β-Ga₂O₃ (100)/CaAl₂ interface / ML-r2SCAN with HSE06 band edges (remark: this method failed a lab check) / Schottky barrier to the conduction band 0.04 eV
4H-SiC (000-1)/YPd₃ interface / ML-r2SCAN with HSE06 band edges (remark: this method failed a lab check) / Schottky barrier to the conduction band 1.48 eV
GaN (000-1)/Pt₃Ga interface / ML-r2SCAN with HSE06 band edges (remark: this method failed a lab check) / Schottky barrier to the conduction band 1.48 eV
Mg2Er on InP(110) / ML-r2SCAN with HSE06 band edges (remark: this method failed a lab check; 4f levels left out) / Schottky barrier to the conduction band 0.13 eV